# Output of a DFT surrogate for known or invented materials

At the ML-r2SCAN+rVV10 level, cadmium beryllium sulfide (Cd₃BeS₄) (I4̄2m, no. 121) (at T = 300 K) shows a median free path of the heat carriers of 155 nm.
According to ML-DFT (r2SCAN), Na₄GeO₄ (sodium orthogermanate) (P1̄, no. 2) (at T = 300 K) has a median free path of the heat carriers of 19.0 nm.
At the ML-r2SCAN+U level, manganese ruthenium tin oxide (Mn₂RuSnO₆) (P2₁, no. 4) (at T = 300 K) shows a median free path of the heat carriers of 45 nm.
At the ML-DFT (r2SCAN) level, lanthanum terbium gadolinium oxide (La₄TbGd₃O₁₂) (P1, no. 1) (at T = 300 K) shows a median free path of the heat carriers of 69 nm.
According to ML-DFT (r2SCAN), Ca₆Al₆As₁₀O₃₃ (P2/c, no. 13) (at T = 300 K) has a median free path of the heat carriers of 38 nm.
According to ML-DFT (r2SCAN), PtP₂O₆ (P3̄1m, no. 162) (at T = 300 K) has a median free path of the heat carriers of 128 nm.
According to ML-DFT (r2SCAN), Y₂Pd₂PtAu₂O₁₂ (P312, no. 149) (at T = 300 K) has a median free path of the heat carriers of 70 nm.
At the ML-DFT (r2SCAN) level, Ba2Be12Cd4Te3Se15 (P-1) (at 300 K) shows a median free path of the heat carriers of 22.4 nm.
At the ML-DFT (r2SCAN) level, AcYbNp₂Sc₄O₁₅ (I222, no. 23) (at T = 300 K) shows a median free path of the heat carriers of 29.4 nm.
At the ML-r2SCAN+U level, ScCd₂BiTeO₈ (R3c, no. 161) (at T = 300 K) shows a median free path of the heat carriers of 38 nm.
At the ML-DFT (r2SCAN) level, Sc₃In₆Pb₃AuS₁₈ (R3, no. 146) (at T = 300 K) shows a median free path of the heat carriers of 10.5 nm.
At the ML-r2SCAN+U level, orthorhombic neodymium chromite (at T = 300 K) shows a median free path of the heat carriers of 96 nm.
At the ML-r2SCAN+rVV10 level, Rb2La2In2Si2S13 (R3m) (at 300 K) shows a median free path of the heat carriers of 16.2 nm.
At the ML-DFT (r2SCAN) level, Sr3InFeO6 (R-3c) (at 300 K) shows a median free path of the heat carriers of 26.6 nm.
According to ML-r2SCAN+rVV10, Rb2Mg2Ge3Au2S9 (R3m) (at 300 K) has a median free path of the heat carriers of 7.7 nm.
At the ML-DFT (r2SCAN) level, Li₆Te₂S (I4/mmm, no. 139) (at T = 300 K) shows a median free path of the heat carriers of 25.2 nm.
At the ML-r2SCAN+U level, Ba3(AsO4)2 (P21/c) (at 300 K) shows a median free path of the heat carriers of 7.2 nm.
At the ML-DFT (r2SCAN) level, YIn(BO₃)₂ (R3̄, no. 148) (at T = 300 K) shows a median free path of the heat carriers of 47 nm.
At the ML-r2SCAN+rVV10 level, cesium yttrium plutonium selenide (Cs₃Y₃PuSe₈) (R3̄m, no. 166) (at T = 300 K) shows a median free path of the heat carriers of 20.7 nm.
According to ML-DFT (r2SCAN), C12H9BrCl2N2O4 (P-1) (at 300 K) has a median free path of the heat carriers of 10.4 nm.
According to ML-r2SCAN+rVV10, Zr₂Cu₂Ni₃Sn₃S₉O₆ (R3, no. 146) (at T = 300 K) has a median free path of the heat carriers of 30.6 nm.
According to ML-DFT (r2SCAN), BaYAuSe₂S (Cmcm, no. 63) (at T = 300 K) has a median free path of the heat carriers of 20.7 nm.
According to ML-DFT (r2SCAN), Ba₂Bi₂O₂Se₃ (C2/m, no. 12) (at T = 300 K) has a median free path of the heat carriers of 10.8 nm.
At the ML-DFT (r2SCAN) level, C₁₃H₁₁FeNO (Im3̄, no. 204) (at T = 300 K) shows a median free path of the heat carriers of 16.7 nm.
At the ML-r2SCAN+rVV10 level, BaCaBeSbAs (Cmc2₁, no. 36) (at T = 300 K) shows a median free path of the heat carriers of 24.8 nm.
At the ML-r2SCAN+rVV10 level, holmium aluminum sulfide (Ho₃AlS₆) (Cmc2₁, no. 36) (at T = 300 K) shows a median free path of the heat carriers of 71 nm.
At the ML-r2SCAN+rVV10 level, InCuSn₂Se₄S (P1, no. 1) (at T = 300 K) shows a median free path of the heat carriers of 56 nm.
At the ML-r2SCAN+rVV10 level, sodium samarium sulfide (NaSmS₂) (R3̄m, no. 166) (at T = 300 K) shows a median free path of the heat carriers of 19.7 nm.
At the ML-r2SCAN+U level, yttrium cobalt titanium oxide (Y₂CoTiO₆) (P2₁/c, no. 14) (at T = 300 K) shows a median free path of the heat carriers of 41 nm.
At the ML-r2SCAN+rVV10 level, ZrCu₂B₂Se₂S₄ (C2, no. 5) (at T = 300 K) shows a median free path of the heat carriers of 45 nm.
According to ML-DFT (r2SCAN), barium ruthenium oxide (Ba₄Ru₄O₁₁) (P1, no. 1) (at T = 300 K) has a median free path of the heat carriers of 10.4 nm.
At the ML-DFT (r2SCAN) level, LaSeF (lanthanum fluoride selenide) (P6₃/mmc, no. 194) (at T = 300 K) shows a median free path of the heat carriers of 16.4 nm.